Estimates only: a machine-learned model predicted what each named method would give, and no value below is a calculation or measurement. Some random noise has been added.

Turning to the Fe(110)/Pd-ended delafossite-type PdCoO2(0001) junction incorporating 13.1 Cl atoms per square nanometre (remark: this method has passed no lab check, and failed one on pairs that react), the surrogate r2SCAN+rVV10 interfacial work of separation (both surfaces relaxed, impurity retained by the one that binds it more strongly) amounts to 2.50 J/m².
Note on a single Mo atom replacing W and one As atom in place of a host W atom in adjacent positions in the monolayer WSe2 lattice: pair binding energy (energy of the isolated neutral defects minus that of the neutral pair) with surrogate HSE06 is 1.18 eV.
Surrogate r2SCAN predicts the interfacial work of separation for Ir(001) bonded to fluorite-type CaF2(111) with 3.9e14 C atoms per square centimetre in between (remark: not checked against measurements) to be 0.04 J/m2.
The surrogate r2SCAN prediction for the best-site segregation energy (interface minus semiconductor interior) of the Rh2Ge (Co2Si type)/Si(001) interface with a single Sc interstitial (remark: an idealized interface) is about -3.01 eV.
Property: segregation energy per dopant atom; system: the Ag interstitial located at the SiGe(110)/PdSi boundary (remark: an idealized interface); surrogate r2SCAN value: -2.2 eV.
System: Si (Fd-3m) with the Fe_Si substitutional defect sitting right next to one Hf atom in place of a host Si atom (remark: all defects neutral); functional: surrogate HSE06; pairwise binding energy: 1.6 eV.
If you need the defect-pair binding energy for substitutional Mo on the Ge site in the first coordination shell of one Ga atom in place of a host Ge atom in Ge (remark: all defects neutral), surrogate HSE06 gives -0.3 eV.
Surrogate HSE06 predicts the vacancy-dopant cluster binding energy (amount by which the neutral cluster lies below all its isolated neutral parts) for a complex of one vacancy and two Si and two Zn on adjoining lattice sites in germanium to be 1.86 eV.
With surrogate HSE06, the pairing energy (isolated neutral defects minus neutral pair, positive if bound) for SiGe, ordered as zinc blende (the real alloy is random) containing Nb at a site normally held by Ge and B on the Ge sublattice as nearest neighbours is 0.95 eV.
Here the best-site segregation energy (interface minus semiconductor interior) for N substituting for Si at the buried interface of Mg-covered Si(001) (remark: an idealized interface) is given by surrogate r2SCAN as -2.7 eV.
For the relaxed separation energy per unit area for Sr(001)/Ti-ended TiB2(0001) (aluminium diboride structure) with Cl at a coverage of 2.50 ML between film and substrate (remark: not checked against measurements), the surrogate r2SCAN value is about 0.4 J/m2.
Based on surrogate HSE06, the binding energy (neutral pair relative to its separate neutral parts, positive if bound) for an extra N atom between lattice sites and an extra Ru atom between lattice sites on neighbouring sites in zinc-blende GaP is estimated at 2.3 eV.
Surrogate r2SCAN | the B interstitial placed at the C49-TiSi2-on-Ge(110) interface (remark: an idealized interface) | segregation energy (final minus initial energy as the dopant leaves the semiconductor interior for the best interface site) | -3.1 eV
